Estimated by a model fitted to DFT

- P63/mmc Ho(10-10) on I4/mmm Ba3In2O6(001): estimated r2SCAN+rVV10 (remark: this method failed a lab check: work of separation) W_sep 2.19 J m-2
- TaB2(10-12) (P6/mmm)/Co(10-10) (P63/mmc): estimated r2SCAN+rVV10 W_sep 3.75 J m-2
- Fm-3m Ag(100) on P63/mmc CuAlO2(10-10): estimated r2SCAN+rVV10 (remark: this method failed a lab check: work of separation) W_sep 0.78 J m-2
- rhombohedral trifluoride-structured AlF3(11−20) covered by Sc(0001): estimated r2SCAN+rVV10 (remark: this method failed a lab check: a work of adhesion's change between two substrates) W_sep 1.33 J m-2
- MoSi2(001) (I4/mmm)/Rb2SnCl6(100) (Fm-3m): estimated r2SCAN+rVV10 (remark: this method failed a lab check: work of separation) W_sep 0.34 J m-2
- Ga2O3(01-12) (R-3c)/CdSe(11-20) (P63mc): estimated r2SCAN+rVV10 W_sep 0.81 J m-2
- SrIn2P2(0001) (P63/mmc)/V2O5(001) (P21/m): estimated r2SCAN+rVV10 W_sep 1.25 J m-2
- MgAu(110) (Pm-3m)/Tm2O2S(0001) (P-3m1): estimated r2SCAN+rVV10 (remark: this method failed a lab check: work of separation) W_sep 1.34 J m-2
- Pnma YCuS2(001) on R-3m MgAl2Se4(0001): estimated r2SCAN+rVV10 W_sep 0.3 J m-2
- WC(10-10) (P-6m2)/BaMg2Sb2(0001) (P-3m1): estimated r2SCAN+rVV10 (remark: this method failed a lab check: work of separation) W_sep 1.37 J m-2
- ZrSi(010) (Cmcm)/Ti2N(110) (P42/mnm): estimated r2SCAN+rVV10 W_sep 3.25 J m-2
- KErTe2(10-14) (R-3m)/Cu2SiSe3(010) (Cc): estimated r2SCAN+rVV10 W_sep 0.46 J m-2
- CrB(010) (Cmcm)/Ni3Se2(10-11) (R32): estimated r2SCAN+rVV10 W_sep 2.98 J m-2
- Fm-3m Al(100) on Pnma BiF3(101): estimated r2SCAN+rVV10 (remark: this method failed a lab check: work of separation) W_sep 1.07 J m-2
- Ti2AlC(0001) (P63/mmc)/Ag2SO4(011) (Fddd): estimated r2SCAN+rVV10 (remark: this method failed a lab check: work of separation) W_sep 3.05 J m-2
- Cr5B3(001) (I4/mcm)/PrPt2(110) (Fd-3m): estimated r2SCAN+rVV10 W_sep 4.18 J m-2
- P-4m2 Si3Ge(112) [diamond structure (110)] on Pnma GdScO3(001): estimated r2SCAN+rVV10 W_sep 2.03 J m-2
- I41/amd YSi2(001) on Fm-3m PtIn2(111): estimated r2SCAN+rVV10 W_sep 1.46 J m-2
- In(101) (I4/mmm)/Ba3As2O8(0001) (R-3m): estimated r2SCAN+rVV10 (remark: this method failed a lab check: work of separation) W_sep 0.37 J m-2
- rock salt-structured KCl(001) covered by Ce(111): estimated r2SCAN+rVV10 (remark: this method failed a lab check: a work of adhesion's change between two substrates) W_sep 0.48 J m-2
- P4/mbm Ta3B2(111) on P6/mmm SrPd5(10-10): estimated r2SCAN+rVV10 W_sep 5.03 J m-2
- NbGe2(0001) (P6222)/Sn(101) (I41/amd): estimated r2SCAN+rVV10 W_sep 1.79 J m-2
- Y2BiO2(101) (I4/mmm)/Ba4As2O(001) (I4/mmm): estimated r2SCAN+rVV10 (remark: this method failed a lab check: work of separation) W_sep 1.06 J m-2
- PtSi(011) (Pnma)/Co(111) (Fm-3m): estimated r2SCAN+rVV10 W_sep 3.35 J m-2
- P63/mmc Ti2GaN(0001) on P63/mmc Mg(0001): estimated r2SCAN+rVV10 W_sep 2.74 J m-2
- Pm-3m ZrRh3(110) on Fm-3m ScAs(100): estimated r2SCAN+rVV10 W_sep 2.95 J m-2
- Fm-3m TiC(100) on I4/mmm Ca4P2O(110): estimated r2SCAN+rVV10 (remark: this method failed a lab check: work of separation) W_sep 0.59 J m-2
- Pm-3m ScPd3(100) on P63/mmc CrSb(10-10): estimated r2SCAN+rVV10 W_sep 2.33 J m-2
- CuAl2(110) (I4/mcm)/Ni2Si(101) (Pnma): estimated r2SCAN+rVV10 W_sep 3.42 J m-2
- Ag(111) (Fm-3m)/VTc(110) (Pm-3m): estimated r2SCAN+rVV10 W_sep 2.94 J m-2
- FeAl3Si2(001) (Pbcn)/ThGe(100) (Fm-3m): estimated r2SCAN+rVV10 W_sep 2.64 J m-2
- Zn(10-10) (P63/mmc)/RbCl(110) (Fm-3m): estimated r2SCAN+rVV10 (remark: this method failed a lab check: work of separation) W_sep 0.32 J m-2